Within ML-r2SCAN+rVV10, gold aluminum tungsten oxide (AuAlWO₆) (space group No. 12) is found to have a bulk elastic modulus of 114 GPa. Within ML-r2SCAN, Sn₄₄Te₅₆ glass (remark: a learned potential made the glass) is found to have an εs of 39.8. Within ML-r2SCAN+rVV10 with HSE06 band edges, the Sc₃InN(110) [Pm-3m]/CaZrO₃(100) [Pnma] interface (remark: this method failed a lab check) is found to have an electron barrier height of 0.77 eV. Within ML-r2SCAN, Cs₂P₄O₁₁ (space group No. 54) is found to have a Tr(κL)/3 of the isotopically pure material at 300 K (BTE, r2SCAN functional) of 0.76 W/m·K. BaSrCa₃Ti₄Zn₃O₁₆ (space group No. 1) was studied in ML-HSE06, where its predicted band-gap energy equals 3.91 eV. the CaHf/ZrO₂ interface was studied in ML-r2SCAN (remark: a learned potential made the glass; this method failed a lab check), where its metal gate effective work function equals 3.56 eV. Within ML-r2SCAN, W₁₅Si₁₀P₇₅ glass (remark: a learned potential made the glass; the modulus is about 15% above a fully relaxed glass's) is found to have a Young's modulus (Y) of 80 GPa. Cs2MnBr4 (space group I4/mmm) was studied in ML-r2SCAN+U+rVV10 and HSE06, where its εs equals 7.0. Within ML-r2SCAN+rVV10 with HSE06 band edges, Fm-3m CaTe(100) on P-3m1 CaMg2N2(0001) is found to have a valence band discontinuity ΔEv (positive if higher in CaTe) of -0.37 eV. Within ML-r2SCAN, Ca₄Sc₅TiAlO₁₅ (space group No. 14) is found to have an orientation-averaged linear expansion coefficient α(300 K) of 9.0 10⁻⁶/K. Within ML-r2SCAN, the V-Ga compound V₂Ga (space group No. 193) is found to have an orientation-averaged linear expansion coefficient α(300 K) of 9.8 10⁻⁶/K. ScW₂O₇F (space group No. 13) (temperature: 300 K) was studied in ML-r2SCAN, where its monoisotopic lattice thermal conductivity equals 5.4 W/m·K. Within ML-r2SCAN, Ti3MnPd2Al3 (space group P-62m) is found to have a modulus of elasticity in shear of 62 GPa. Within an ML model of a dielectric-dependent hybrid+SOC, a β-Al₀.₇₅In₀.₅Ga₀.₇₅O₃/β-Ga₁.₅In₀.₅O₃ heterostructure on a (010) β-Al₀.₂₅In₀.₂₅Ga₁.₅O₃ substrate (remark: this method failed a lab check) is found to have a conduction band discontinuity ΔEc (positive if higher in β-In₀.₅Ga₁.₅O₃) of -0.45 eV. Al on Cd's site in Cu2CdSiSe2S2 (space group Fmm2) was studied in ML-HSE06 (remark: further charges may be stable), where its (0/-) CTL above the VBM equals 1.98 eV. Within ML-r2SCAN with hybrid band edges, the Tb₂O₃/GaP heterojunction (remark: a learned potential made the glass; this method failed a lab check; 4f levels left out) is found to have a conduction-band offset ΔEc (Tb₂O₃ minus GaP) of 1.01 eV.